Estimated by a model fitted to DFT

With ML-predicted r2SCAN+rVV10, we obtain for Mo$_{3}$Si (100) on top of TiGa$_{3}$ (101) an interfacial work of separation of 3.66 J/m^2.

Calculations on I4/mcm Nb5Si3(100) on I-42m NiSi3P4(100) with ML-predicted r2SCAN+rVV10 (remark: this method failed a lab check: work of separation) yield an interfacial work of separation of 3.79 J/m^2.

With ML-predicted r2SCAN+rVV10, we obtain for Au (110) on top of LaCuO$_{2}$ (11$\bar{2}$0) (remark: this method failed a lab check: work of separation) an interfacial work of separation of 1.01 J/m^2.

With ML-predicted r2SCAN+rVV10, we obtain for Nb$_{5}$Ge$_{3}$ (110) on top of Mo$_{5}$Ge$_{3}$ (110) an interfacial work of separation of 4.69 J/m^2.

With ML-predicted r2SCAN+rVV10, we obtain for P6/mmm ScB2(11-20) on P4/nmm SnO(001) (remark: this method failed a lab check: work of separation) an interfacial work of separation of 0.99 J/m^2.

With ML-predicted r2SCAN+rVV10, we obtain for Pt$_{3}$Te$_{4}$ (0001) on top of tetragonal BaTiO$_{3}$ (100) (remark: this method failed a lab check: work of separation) an interfacial work of separation of 0.48 J/m^2.

With ML-predicted r2SCAN+rVV10, we obtain for BaHCl (001) on top of ZnCl$_{2}$ (010) an interfacial work of separation of 0.62 J/m^2.

With ML-predicted r2SCAN+rVV10, we obtain for I4/m Hf5Te4(110) on Fm-3m Au(110) an interfacial work of separation of 1.66 J/m^2.

With ML-predicted r2SCAN+rVV10, we obtain for NbGe$_{2}$ (10$\bar{1}$1) on top of rhombohedral Al$_{2}$O$_{3}$ (11$\bar{2}$3) (remark: this method failed a lab check: work of separation) an interfacial work of separation of 1.62 J/m^2.

With ML-predicted r2SCAN+rVV10, we obtain for LaBi(100) on top of BaSnF6(11-20) (remark: this method failed a lab check: work of separation) an interfacial work of separation of 0.64 J/m^2.

With ML-predicted r2SCAN+rVV10, we obtain for Nd (0001) on top of MoP (10$\bar{1}$0) an interfacial work of separation of 3.35 J/m^2.

Calculations on ScSi (111) on top of Cu (111) with ML-predicted r2SCAN+rVV10 yield an interfacial work of separation of 2.8 J/m^2.

Calculations on Sr$_{2}$ZnN$_{2}$ (001) on top of RbTmS$_{2}$ (0001) with ML-predicted r2SCAN+rVV10 yield an interfacial work of separation of 0.24 J/m^2.

With ML-predicted r2SCAN+rVV10, we obtain for the Na$_{2}$O (110) (antifluorite type)/Sb (0001) interface (remark: this method failed a lab check: a work of adhesion's change between two substrates) an interfacial work of separation of 0.47 J/m^2.

With ML-predicted r2SCAN+rVV10, we obtain for monoclinic HfZrO$_{4}$ (001) [ferroelectric hafnia (100)] on top of cubic ZrO$_{2}$ (110) an interfacial work of separation of 1.98 J/m^2.

With ML-predicted r2SCAN+rVV10, we obtain for Nb (100) on top of BaSnO$_{3}$ (110) (remark: this method failed a lab check: work of separation) an interfacial work of separation of 3.26 J/m^2.

Calculations on the TiSi (001) (FeB type)/Ni (111) interface with ML-predicted r2SCAN+rVV10 (remark: this method has passed no lab check, and failed one on pairs that react) yield an interfacial work of separation of 3.85 J/m^2.

Calculations on Li(110) on Ni2Si(101) (Co2Si structure) with ML-predicted r2SCAN+rVV10 (remark: this method has passed no lab check, and failed one on pairs that react) yield an interfacial work of separation of 2.56 J/m^2.

Calculations on CoPt (100) on top of CaF$_{2}$ (110) with ML-predicted r2SCAN+rVV10 (remark: this method failed a lab check: work of separation) yield an interfacial work of separation of 1.41 J/m^2.

Calculations on Pm-3n Mo3Ga(100) on Pa-3 MgTe2(100) with ML-predicted r2SCAN+rVV10 (remark: this method failed a lab check: work of separation) yield an interfacial work of separation of 2.52 J/m^2.

Calculations on the ZnTiO$_{3}$ (0001) (ilmenite type)/Mo (110) interface with ML-predicted r2SCAN+rVV10 (remark: this method failed a lab check: a work of adhesion's change between two substrates) yield an interfacial work of separation of 1.6 J/m^2.

Calculations on Ti$_{5}$Te$_{4}$ (110) on top of Pd$_{5}$B$_{2}$ (100) with ML-predicted r2SCAN+rVV10 yield an interfacial work of separation of 1.77 J/m^2.

Calculations on TaC (100) on top of PbTe (100) with ML-predicted r2SCAN+rVV10 (remark: this method failed a lab check: work of separation) yield an interfacial work of separation of 1 J/m^2.

With ML-predicted r2SCAN+rVV10, we obtain for Al(111) on CaO(110) (rock salt structure) (remark: this method failed a lab check: a work of adhesion's change between two substrates) an interfacial work of separation of 1.73 J/m^2.